Output of a DFT surrogate for materials that may not exist (not first-principles results):

| compound | space group | theory | result |
|---|---|---|---|
| orthorhombic La<sub>4</sub>PtSn<sub>3</sub> | Pmm2 | ML-r²SCAN | plasma frequency 2.29 eV |
| monoclinic Li<sub>6</sub>Au<sub>3</sub>Pd | P2<sub>1</sub>/m | ML-r²SCAN, from the Fermi surface | mean plasma frequency 4.18 eV |
| orthorhombic Ta<sub>2</sub>Co<sub>3</sub>Ru<sub>3</sub> | Pmmm | ML-r²SCAN | plasma frequency 4.15 eV |
| hexagonal Y<sub>12</sub>Sc<sub>3</sub>TiAu<sub>2</sub>S<sub>6</sub> | P-6m2 | ML-r²SCAN | plasma frequency 1.72 eV |
| monoclinic ZnCu<sub>3</sub>Hg<sub>2</sub> | P2/m | ML-r²SCAN | plasma frequency 7.44 eV |
| Ca5Cu2Zn | I4/mcm | ML-r²SCAN | plasma frequency 3.08 eV |
| Ti7Ni4MoIr3 | P4/mmm | ML-r²SCAN | plasma frequency 3.52 eV |
| tetragonal Nb<sub>10</sub>Ga<sub>2</sub>Ni<sub>9</sub>Rh<sub>3</sub> | P4/mmm | ML-r²SCAN | plasma frequency 3.65 eV |